These calculated values have been blurred a little, so none is exact

Formula	Case	Method	Result
β-Ga2O3	nearest-neighbour configuration of the Al_Ga substitutional defect and substitutional N on the O site	approximate HSE06	binding energy (positive if they attract) (Al_Ga(0) + N_O(-1) → Al_Ga–N_O(-1)) 0.15 eV
Ge-I	C_Ge-N_Ge pair	approximate HSE06	thermodynamic -1/-2 level above the valence band 0.28 eV